crystal  space group  system  functional  EA [eV]
SnBaAsP (011)  I2₁2₁2₁, #24  from the bulk band edges  ML-hybrid DFT (HSE06)  2.44